Estimated by a model fitted to DFT

Formula & Symmetry & Case & Functional & Remark & Result \\
\hline
m-hafnium oxide & - & Cu interstitial paired with a F interstitial (Cu_i–F_i) & ML-predicted HSE & - & binding energy (positive if they attract) (between neutral defects) 4.36 eV \\
silicon (Si) & - & substitutional Cl dopant paired with a Cr interstitial (Cl_Si–Cr_i) & surrogate HSE & - & binding energy (positive if they attract) (Cl_Si(0) + Cr_i(0) → Cl_Si–Cr_i(0)) 1.61 eV \\
sinoite (disilicon dinitride oxide) & - & Be incorporated on the Si sublattice paired with Si on the O site (Be_Si–Si_O) & surrogate HSE & shallow levels aren't counted & transition level above valence band (+2/+1) 1.58 eV \\
rhombohedral perovskite lanthanum aluminate & - & Ca incorporated on the La sublattice paired with Nb incorporated on the Al sublattice (Ca_La–Nb_Al) & estimated HSE & - & binding energy (positive if they attract) (Fermi level at the conduction band's bottom) 0.14 eV \\
gallium nitride (GaN) & - & Mo incorporated on the Ga sublattice paired with a Cr interstitial (Mo_Ga–Cr_i) & surrogate HSE & shallow levels aren't counted & transition level above valence band (+1/0) 2.73 eV \\
rutile SnO2 & P42/mnm & P on O's site next to Zr on Sn's site & ML-estimated HSE & - & binding energy (positive if they attract) (between neutral defects) -0.05 eV \\
tetragonal zirconia & - & diffusion of interstitial Ga, triply positive & estimated r²SCAN & - & migration barrier 1.99 eV \\
cadmium telluride (CdTe) & - & Na incorporated on the Cd sublattice paired with a F interstitial (Na_Cd–F_i) & ML-predicted HSE & - & binding energy (positive if they attract) (Na_Cd(-1) + F_i(0) → Na_Cd–F_i(-1)) 0.32 eV \\
zinc oxide (ZnO) & - & Al incorporated on the Zn sublattice paired with a Cr interstitial (Al_Zn–Cr_i) & ML-HSE & - & binding energy (positive if they attract) (between neutral defects) -0.02 eV \\
IGZO (InGaZnO4) & P2/m & Nb incorporated on the Zn sublattice paired with a Mn interstitial (Nb_Zn–Mn_i), atomically ordered alloy & estimated HSE & - & binding energy (positive if they attract) (Nb_Zn(+1) + Mn_i(0) → Nb_Zn–Mn_i(+1)) 0.44 eV \\
C54 titanium disilicide & - & vacancy-assisted diffusion of substitutional Br on Si sites & ML-r²SCAN & - & migration barrier 1.04 eV \\
β-silicon nitride & P63/m & Mn incorporated on the Si sublattice paired with Se incorporated on the N sublattice (Mn_Si–Se_N) & ML-HSE & - & binding energy (positive if they attract) (Mn_Si(0) + Se_N(+1) → Mn_Si–Se_N(+1)) 0.55 eV \\
alpha-Al2O3 & R-3c & Ca on Al's site next to interstitial Fe & ML-predicted HSE & - & binding energy (positive if they attract) (between neutral defects) 4.74 eV \\
4H-silicon carbide & - & Al incorporated on the Si sublattice paired with Al incorporated on the Si sublattice (Al_Si–Al_Si) & ML-predicted HSE & - & binding energy (positive if they attract) (Al_Si(-1) + Al_Si(-1) → Al_Si–Al_Si(-2)) -0.52 eV \\
cubic indium oxide & - & Zr incorporated on the In sublattice paired with a Mn interstitial (Zr_In–Mn_i) & surrogate HSE & - & binding energy (positive if they attract) (Zr_In(+1) + Mn_i(0) → Zr_In–Mn_i(+1)) 0.05 eV \\
aluminum nitride (AlN) & - & Mn incorporated on the Al sublattice paired with S incorporated on the N sublattice (Mn_Al–S_N) & surrogate HSE & - & binding energy (positive if they attract) (Mn_Al(-1) + S_N(+1) → Mn_Al–S_N(0)) 1.03 eV \\
ordered Hf0.5Zr0.5O2 & Pc & Al incorporated on the Zr sublattice paired with Ta incorporated on the Zr sublattice (Al_Zr–Ta_Zr), atomically ordered alloy & ML-estimated HSE & shallow levels aren't counted & transition level above valence band (-1/-2) 5.25 eV \\
hafnium silicate (HfSiO4) & I41/amd & Al incorporated on the Si sublattice paired with La incorporated on the Si sublattice (Al_Si–La_Si) & ML-HSE & - & binding energy (positive if they attract) (Al_Si(0) + La_Si(+2) → Al_Si–La_Si(+2)) 0.54 eV \\
h-boron nitride & - & defect pair of magnesium replacing boron and zinc replacing boron & ML-HSE & - & binding energy (positive if they attract) (Mg_B(+1) + Zn_B(0) → Mg_B–Zn_B(+1)) 1.18 eV \\
alpha-quartz silica & P3221 & As incorporated on the Si sublattice paired with a Cu interstitial (As_Si–Cu_i) & estimated HSE & - & binding energy (positive if they attract) (between neutral defects) 4.34 eV \\
C & Fd-3m & B on C's site next to Nb on C's site & ML-estimated HSE & - & binding energy (positive if they attract) (B_C(-1) + Nb_C(0) → B_C–Nb_C(-1)) -0.17 eV \\
β-gallium oxide & C2/m & I incorporated on the O sublattice paired with Lu incorporated on the Ga sublattice (I_O–Lu_Ga) & ML-estimated HSE & - & binding energy (positive if they attract) (Fermi level at mid-gap) -0.06 eV \\
cuprite (cuprous oxide) & - & Sb incorporated on the Cu sublattice paired with Sn incorporated on the Cu sublattice (Sb_Cu–Sn_Cu) & ML-HSE & - & binding energy (positive if they attract) (Fermi level at the valence band's top) -0.91 eV \\
garnet YAG & - & diffusion of interstitial Lu, triply positive & ML-estimated HSE & - & migration barrier 1.42 eV \\